Note: every value here is a machine-learned estimate of the named method's result; none was calculated or measured. Some random noise has been added.

The interface segregation energy for a single Co interstitial at the plane of contact between Pd (fcc) and SiGe(110) (remark: an idealized interface), according to ML-estimated r²SCAN, is -2.4 eV.
Going by ML-estimated r2SCAN+rVV10, the relaxed separation work (lower of the values for leaving the impurity on the film or on the substrate) for the Ru(0001)/BaSO₄(100) (baryte type) stack with H at a coverage of 0.54 ML between the layers (remark: this method failed a lab check: a work of adhesion's change between two substrates) should be about 0.5 J/m2.
Estimated segregation energy (minimum dopant energy over interface sites minus its energy within the semiconductor) for a substitutional N atom at the interface of Ge(111) with an overlayer of TiGe₂ (remark: an idealized interface) (ML-estimated r²SCAN): -3.22 eV.
The entry for an overlayer of Sn(100) on Mo₂N(100) (anti-anatase type) with B impurities at 6.0e14 cm⁻² at the buried interface (remark: not checked against measurements) records the ML-estimated r²SCAN relaxed adhesion energy (work per area to split the interface, minimized over which surface keeps the impurity) as 1.12 J/m2.
[ML-estimated HSE] The E_bind (neutral defects, positive if bound) for Cl on O's site next to interstitial vanadium in alpha-SnO (P4/nmm) is -1.1 eV.
Estimated association energy (isolated defects minus complex) for neutral defects for a vacancy of Y next to interstitial Li in cubic Y2O3 (Ia-3) (ML-estimated HSE): 5.9 eV.
For an Al atom occupying a Zn lattice site paired with a Cl atom occupying a Se lattice site in zinc-blende ZnSe, the binding energy (positive if they attract) (between neutral defects) expected from ML-estimated HSE is 0.5 eV.
The ML-estimated r²SCAN result for the interfacial dopant segregation energy of a single Bi atom replacing Si at the interface between Cu and Si(001) (remark: an idealized interface) is -1.10 eV.
We consider an interstitial S atom located at the Ge(111)/Ti₂Ga₃ (relaxed from COD 1522704) boundary (remark: an idealized interface), for which the ML-estimated r²SCAN segregation energy is -2.0 eV.
We consider the interface between W(110) and SrO-terminated SrTiO₃(001) (cubic perovskite type) containing 6.6e14 C atoms per square centimetre (remark: this method failed a lab check: a work of adhesion's change between two substrates), for which the ML-estimated r2SCAN+rVV10 relaxed work of separation (impurity left on the energetically preferred surface) is about 1.2 J/m2.
For the work of adhesion (energy per area to part the interface into relaxed surfaces, leaving the impurity where the energy is lower) for a layer of La(111) on a substrate of Ti₂N(101) (anti-rutile type) with 2.6 F atoms per square nanometre sandwiched between them (remark: not checked against measurements), the ML-estimated r²SCAN value is 1.7 J/m2.
